These calculated values have been blurred a little, so none is exact.

The approximate r²SCAN functional places the binding energy Eb for (Zr_Sc-Hᵢ)× formed from Zr_Sc• + Hᵢ′ (positive if bound) for the zirconium–hydrogen complex (Zr_Sc–Hᵢ) in cubic Sc₂O₃ at about 0.24 eV.
The approximate HSE value of the binding energy Eb for (N_O-Zr_Al)•• formed from N_O• + Zr_Al• (positive if bound) for N on O's site next to Zr on Al's site in α-Al2O3 (R-3c) is 0.3 eV.
Using approximate HSE, we find that the binding energy Eb for neutral pair from neutral constituents (positive if bound) for P on C's site next to a vacancy of C in C (Fd-3m) is 9.0 eV.
This section concerns P on Si's site next to interstitial H in beta-Si3N4 (P63/m), whose metastable (-/2-) level's depth below the conduction band minimum in approximate HSE is 1.64 eV.
The table lists the approximate HSE energy barrier for three-dimensional migration for W migration by the interstitial mechanism in TiO2 (I41/amd, anatase, charge +6) (remark: In r2SCAN a form with the displaced host atom further from the guest, or the host further rearranged, lies up to 0.5 eV below the lowest compact form) as 2.6 eV.
The value we adopt for the approximate HSE impurity segregation energy (interface minus bulk GaAs) of Cu as an interstitial at the interface of GaAs on Ge(110) (1.46×10¹⁴ per cm²) (remark: another sort of site lies lower) is -0.3 eV.
The predicted metastable (2+/+) level's depth below the conduction band minimum for the fluorine–nitrogen complex (F_O–N_O) in ordered Hf₀.₅Zr₀.₅O₂ (Pc, No. 7, ordered alloy), using approximate HSE, is about 3.47 eV.
When Al substituting for Si in plane 2 (site 3, 4 Si neighbors) at the a-Zr₀.₅₀Si₀.₅₀/Si interface, sample 1 is treated with approximate HSE06 + spin-orbit coupling, the electron injection barrier shift is about 0.37 eV.
The approximate HSE prediction for the binding energy Eb for neutral pair from neutral constituents (positive if bound) of the germanium–vacancy complex (Ge_Si–V_N) in beta-Si₃N₄ (P6₃/m, No. 176) is about 0.70 eV.
In this work, the (0/2-) level relative to the valence band maximum for Ca on Al's site next to interstitial Cu in α-Al2O3 (R-3c) (remark: the host may rearrange around Ca_Al–Cu_i(-2)) at the approximate HSE level is about 7.52 eV.
The conduction band offset ΔEc (positive if lower in Mo₀.₇₅W₀.₂₅Te₂) for a PtSSe/MoₓW₁₋ₓTe₂ (x = 0.75) van der Waals heterostructure, according to approximate r2SCAN+rVV10 with HSE06 band edges, is -0.2 eV.
For Cd on InGaAs2(110) (remark: this method failed a lab check: a barrier's change between two contacts on one III–V crystal; this method failed a lab check: a barrier's change between two nitrides or other such compounds on Si or Ge), the approximate r2SCAN with HSE06 band edges ΦBn is 0.13 eV.
With approximate r²SCAN, the dopant energy in bulk Ge relative to bulk Si₀.₂₅Ge₀.₇₅ for O in an interfacial interstitial site of the Ge-on-Si₀.₂₅Ge₀.₇₅(001) heterostructure (impurity sheet density 1.59×10¹⁴ cm⁻²) (remark: the alloy is an ordered stand-in) is 1.80 eV.
Approximate r2SCAN+rVV10 with HSE06 band edges predicts the valence band offset ΔEv (positive if lower in InGaP₂) for a tetragonal BaTiO₃(110)/InGaP₂(100) [zincblende (110)] heterostructure to be -2.80 eV.
The binding energy Eb for neutral pair from neutral constituents (positive if bound) that approximate HSE assigns to the silicon–vacancy complex (Si_Ga–V_Ga) in GaP (remark: Si_Ga–v_Ga can rearrange into a lower defect; v_Ga can rearrange into a lower defect) is 1.78 eV.
